Approximate values from a learned model for possibly hypothetical materials (not calculations)

| Formula | Symmetry | Functional | Remark | Estimated energy gap [eV] |
|---|---|---|---|---|
| Li2AlGaGe12 | P1 | ML-HSE06 with spin-orbit coupling | - | 0.72 |
| Y$_3$Bi$_2$O | P4/nmm | ML-DFT-HSE06 | - | 0.00 |
| Cd$_3$PtP$_8$ | P2$_1$ | ML-DD-r²SCANH with spin-orbit coupling | - | 1.20 |
| Ra$_3$B(CO)$_3$ | P6$_3$/m | ML-DFT-HSE06 | - | 1.46 |
| NaMgScS$_3$ | P2$_1$/m | ML-DFT-HSE06 | - | 2.90 |
| Cs2KRb2LiPa2Te8 | C2/m | ML-DFT-HSE06 | - | 1.75 |
| KNa$_3$In$_4$Te$_8$ | P-4 | ML-DFT-HSE06 | - | 2.09 |
| Sb$_2$TeS$_2$ | C2/m | ML-HSE06+D3 | - | 1.15 |
| Cs$_4$Au$_2$BiSb | Amm2 | ML-DFT-HSE06 | - | 1.54 |
| Ca$_3$MoO$_6$ | R-3 | ML-GW (G₀W₀@r²SCAN) | - | 4.61 |
| Li$_4$FeHfO$_6$ | C2 | ML-DFT-HSE06 | - | 1.64 |
| AuAsSe | P1 | ML-DFT-HSE06 | - | 0.16 |
| LiNd$_2$S$_3$ | C2/m | ML-DFT-HSE06 | 4f levels left out | 0.00 |
| SrMgW$_2$N$_4$ | P-3m1 | ML-DD-r²SCANH with spin-orbit coupling | - | 0.85 |
| Ce$_8$SiTe$_4$S$_3$ | R-3m | ML-DFT-HSE06 | - | 0.00 |
| Ca$_3$Ge$_2$O$_7$ | Cmmm | ML-DFT-HSE06 | - | 4.02 |
| Cu$_{13}$H$_{15}$ClN$_2$O | P2$_1$ | ML-DFT-HSE06 | - | 0.41 |
| CaBeGe$_2$P$_4$ | I-4 | ML-DFT-HSE06 | - | 1.34 |
| Sr2Ru3O9 | I23 | ML-DFT-HSE06 | - | 0.98 |
| Ca$_7$La$_{16}$MgHf$_8$O$_{48}$ | P-1 | ML-DFT-HSE06 | - | 5.93 |
| ErRhS$_3$ | Pnma | ML-evGW0 | 4f levels left out | 1.47 |
| Sr7SCl12 | R-3 | ML-DFT-HSE06 | - | 5.72 |
| BaNiB$_3$O$_7$ | Cmme | ML-DFT-HSE06 | - | 2.03 |
| Rb$_5$La$_5$Sn$_3$Pb$_2$Se$_{15}$ | C2/m | ML-DFT-HSE06 | - | 1.98 |
| PuSb$_2$Se$_7$ | Fddd | ML-DFT-HSE06 | - | 0.41 |
| LiBrO4·3H2O | P63mc | ML-DFT-HSE06 | - | 5.62 |
| KU$_8$Te$_8$S$_8$Cl$_{31}$ | P1 | ML-HSE06+D3 | - | 1.92 |
| B$_7$H$_8$O$_4$ | P2$_1$/c | ML-DFT-HSE06 | - | 5.77 |
| CsNaSnBr$_6$ | P312 | ML-DFT-HSE06 | - | 3.27 |
| BeSiP$_2$ | C222 | ML-GW (G₀W₀@r²SCAN) | - | 2.06 |
| SiSnAs | Pbam | ML-DFT-HSE06 | - | 0.82 |
| AgTaRe$_6$ | R-3 | ML-DFT-HSE06 | - | 0.00 |